ML estimates for real and hypothetical materials

When amorphous Mo54Hf24Al22 oxide is calculated with ML-r2SCAN+rVV10 (remark: a learned potential made the glass), the ΔE_f is -2.8 eV atom⁻¹.

We ran ML-r2SCAN+rVV10 on amorphous Si68Ba19Ca13 oxide (remark: a learned potential made the glass) and found that its ΔE_f is -3.1 eV atom⁻¹.

When amorphous Mn60B40 oxynitride with 48% N is calculated with ML-r2SCAN+rVV10 (remark: a learned potential made the glass), the ΔE_f is -1.4 eV atom⁻¹.

We ran ML-r2SCAN+rVV10 on amorphous Ge46Te43Si11 (remark: a learned potential made the glass) and found that its ΔE_f is 0.1 eV atom⁻¹.

We ran ML-r²SCAN on amorphous Fe45Ni39Zr16 (remark: a learned potential made the glass) and found that its ΔE_f is -0.1 eV atom⁻¹.

We ran ML-r²SCAN on amorphous Ca38Zr38Ir24 (remark: a learned potential made the glass) and found that its ΔE_f is -0.2 eV atom⁻¹.

We ran ML-r²SCAN on amorphous Fe75Co16B9 (remark: a learned potential made the glass) and found that its ΔE_f is 0.1 eV atom⁻¹.

When amorphous Si51K25Na24 oxide is calculated with ML-r2SCAN+rVV10 (remark: a learned potential made the glass), the ΔE_f is -2.7 eV atom⁻¹.